{"compound": "Al(111) on LaAlO3(10−14) (rhombohedral perovskite structure)", "method": "ML-r²SCAN+rVV10 with HSE06 band edges", "φBn [eV]": 1.02}
{"compound": "Al0.5In0.5As–Zn0.375Cd0.25Mg0.375Se heterointerface, strained to In0.75Al0.25As (001)", "method": "ML-HSE06 + spin-orbit coupling", "remark": "this method failed a lab check", "band offset VBM(In0.5Al0.5As) − VBM(Zn0.375Cd0.25Mg0.375Se) [eV]": 0.90}
{"compound": "hexagonal CaP(10-10)/monoclinic Al2O3(100) junction, coincidence cell 2", "method": "ML-r²SCAN+rVV10", "remark": "this method failed a lab check", "work of separation [J/m^2]": 0.79}
{"compound": "cubic TiLi3KS4", "space_group": "P-43m, no. 215", "method": "ML-HSEsol", "estimated bandgap [eV]": 3.87}